1. non-crystalline Co0.91Zr0.07Ni0.02: ML-DFT-r2SCAN (remark: a learned potential made the glass; the modulus is about 15% above a fully relaxed glass's) elastic modulus (E) 152 GPa
2. W0.21Te0.62S0.17 glass: ML-r2SCAN+rVV10 (remark: a learned potential made the glass) elastic modulus (E) 26.6 GPa
3. SiTiBOxNy glass (Si:Ti:B = 56:26:18, O:N = 61:39): ML-r2SCAN+rVV10 (remark: a learned potential made the glass) elastic modulus (E) 116 GPa
4. SiBZrOxNy glass (Si:B:Zr = 51:36:13, O:N = 83:17): ML-r2SCAN+rVV10 (remark: a learned potential made the glass) elastic modulus (E) 71 GPa